Zn2Cu9La3 in Immm was studied in ML-r²SCAN, where its interband ε2 at 1.5 eV equals 24.4. Within ML-r2SCAN+rVV10, CuAu(101) on La-ended La2SiO5(010) (X1 oxyorthosilicate structure) (remark: this method failed a lab check) is found to have a W_adh (upper limit 2 × metal surface energy) of 0.85 J/m². Within ML-r²SCAN, Sn2Pt2ZrHf in Pm (temperature: 300 K) is found to have a lattice thermal conductivity including grain-boundary scattering (100 nm grains) of 6.5 W m⁻¹ K⁻¹. Within ML-r²SCAN, SnBeZrO4 in Cm is found to have an effective hole mass for density of states calculations of 1.90 m₀.